Estimates for ideal, clean interfaces

* R-3m CuAlO2(11-20) with a P63/mmc TaS2(0001) overlayer: estimated r2SCAN+rVV10 (remark: this method failed a lab check: work of separation) work of separation 0.7 J/m2
* I-42d CuInSe2(101) with a Fm-3m SrF2(111) overlayer: estimated r2SCAN+rVV10 work of separation 0.2 J/m2
* Sr(111) on InTaO4(010) (wolframite structure): estimated r2SCAN+rVV10 (remark: this method failed a lab check: a work of adhesion's change between two substrates) work of separation 2.4 J/m2
* Im-3m Cr(100) with a Pm-3m YZn(111) overlayer: estimated r2SCAN+rVV10 work of separation 2.6 J/m2
* F-43m InSb(100) with a F-43m BAs(100) overlayer: estimated r2SCAN+rVV10 work of separation 1.1 J/m2
* P21/c SrBiO3(011) with a Pnnm OsP2(010) overlayer: estimated r2SCAN+rVV10 work of separation 1.5 J/m2
* Pm-3m TiTc(111) with a P42/mnm CrO2(101) overlayer: estimated r2SCAN+rVV10 work of separation 4.5 J/m2
* P-3m1 CaMg2Sb2(0001) with a Cmcm ZrTe5(010) overlayer: estimated r2SCAN+rVV10 (remark: this method failed a lab check: work of separation) work of separation 0.3 J/m2
* Fd-3m Ge(110) with a Fm-3m Ag(111) overlayer: estimated r2SCAN+rVV10 (remark: this method failed a lab check: work of separation) work of separation 1.7 J/m2
* R-3m Bi2Te3(0001) with a C2/m Hf2Te(100) overlayer: estimated r2SCAN+rVV10 (remark: this method failed a lab check: work of separation) work of separation 1 J/m2
* Pt3Sn(111) on NbB(111) (CrB structure): estimated r2SCAN+rVV10 (remark: this method has passed no lab check, and failed one on pairs that react) work of separation 3.9 J/m2
* I-42d AgAlS2(101) with an I4/mcm Zr2Ni(101) overlayer: estimated r2SCAN+rVV10 (remark: this method failed a lab check: work of separation) work of separation 2.6 J/m2
* R-3 ZnTiO3(0001) with a R-3c Ti2O3(0001) overlayer: estimated r2SCAN+rVV10 (remark: this method failed a lab check: work of separation) work of separation 3.1 J/m2
* Fm-3m MnSe(100) with a Cmc21 Bi2GeO5(100) overlayer: estimated r2SCAN+rVV10 work of separation 1.2 J/m2
* Fm-3m LaSb(100) on P6/mmm ZrB2(0001): estimated r2SCAN+rVV10 work of separation 2.3 J/m2
* Pm-3m VRh3(111) on Fd-3m NdMg2(111): estimated r2SCAN+rVV10 work of separation 3.3 J/m2
* P21/c LaTaO4(001) with a Pm-3m SrHg(110) overlayer: estimated r2SCAN+rVV10 (remark: this method failed a lab check: work of separation) work of separation 1.2 J/m2
* Re(0001)/calcium hexaboride-type LaB6(111) stack: estimated r2SCAN+rVV10 (remark: this method has passed no lab check, and failed one on pairs that react) work of separation 3.1 J/m2
* Fd-3m LuIr2(100) on P4/mmm MnGa(001): estimated r2SCAN+rVV10 work of separation 4.2 J/m2
* F-43m CdTe(111)B with a Pm-3m Fe4N(111) overlayer: estimated r2SCAN+rVV10 (remark: this method failed a lab check: work of separation) work of separation 1.9 J/m2
* P6/mmm YB2(10-10) with an I4/mmm In(101) overlayer: estimated r2SCAN+rVV10 work of separation 2.5 J/m2
* P63/mmc Hf(10-11) with a P63/mmc Tm(0001) overlayer: estimated r2SCAN+rVV10 work of separation 3.1 J/m2
* P4/mmm TiAl(001) on P63/mcm Nb5N6(10-10): estimated r2SCAN+rVV10 work of separation 4.7 J/m2
* Fm-3m AcH2(110) on R-3c GaF3(10-14): estimated r2SCAN+rVV10 (remark: this method failed a lab check: work of separation) work of separation 1.9 J/m2